Ta3MnGa2C2 in P3m1, No. 156
functional: ML-r2SCAN meta-GGA
reflectance (650 nm): 50.3 %

LaCo4Al in P-6m2, No. 187
functional: ML-r2SCAN meta-GGA
reflectance (650 nm): 60.3 %

NiPd2As4 in Im-3, No. 204
functional: ML-r2SCAN meta-GGA
reflectance (650 nm): 60.6 %

La4Pd3Ge in Pmm2, No. 25
functional: ML-r2SCAN meta-GGA
reflectance (650 nm): 50.9 %

WZnSi in Cmcm, No. 63
functional: ML-r2SCAN meta-GGA
reflectance (650 nm): 44.2 %

ScPd6Ga4 in P-6m2, No. 187
functional: ML-r2SCAN meta-GGA
reflectance (650 nm): 55.0 %

Ba3Pd in P63/mmc
functional: ML-r2SCAN meta-GGA
reflectance (650 nm): 52.5 %

Sr4SeI4 in C2/m, No. 12
functional: ML-r2SCAN+rVV10
reflectance (650 nm): 10.2 %

Sc5CoPt4 in P4/mmm
functional: ML-r2SCAN meta-GGA
reflectance (650 nm): 58.3 %

CaNiAu2 in Cmcm
functional: ML-r2SCAN meta-GGA
reflectance (650 nm): 57.6 %

NbMnCoIr in Pmmm, No. 47
functional: ML-r2SCAN meta-GGA
reflectance (650 nm): 53.9 %

Ca3MgCd3Sn9 in Fm-3m
functional: ML-r2SCAN meta-GGA
reflectance (650 nm): 77.0 %